Machine-learning estimates, not calculations

| formula | symmetry | system | functional | remark | result |
|---|---|---|---|---|---|
| 4H-SiC | P63mc | V(Si)-Li(i) pair | surrogate HSE06 | shallow levels aren't counted | (2-/3-) charge transition level below the CBM 0.7 eV |
| BN | F-43m | Sn(B)-Cr(i) pair | ML-HSE06 | shallow levels aren't counted | (3+/2+) charge transition level below the CBM 4.37 eV |